Estimates, from a fitted model

Columns: ML-estimated Debye temperature Θ_D [K]; ML-estimated thermal conductivity [W/(cm K)]; ML-estimated linear thermal expansion coefficient [ppm/K]; ML-estimated Young's modulus [gigapascals]; ML-estimated melting point [kelvin]
Cu4Mg(GeSe3)2: 250 0.0116 10.6 65 1055
HgCr1.92Bi0.08S4: 237 0.0217 7.7 79 1453
Re0.8Y0.2B2: 598 0.226 5.2 456 2564
Cu0.4Ni0.6: 410 1.13 14.1 186 1364
In0.9Fe0.1Sb (space group F-43m, No. 216): 196 0.0264 10.2 56 736
Al3Fe5: 488 0.194 12.4 191 1571
Zn0.02Ir0.98: 414 1.31 6.7 519 2607
Co6Zr6C: 345 0.060 8.6 173 1610
HfPt2Ga4: 268 0.128 12.2 158 1407
Fe0.2Ni0.8As2 (space group Pnnm, No. 58): 378 0.183 11.1 176 1149
LuSi4Au: 375 0.219 9.8 154 1409
DyMg2In6: 208 0.277 20.4 63 933
Sr2SeS: 286 0.061 14.2 79 2289
Zr0.14Ta0.86: 243 0.263 6.4 156 2749
ErNb8Au: 264 0.165 8.1 133 1940
VHgGe: 259 0.0299 14.4 120 1113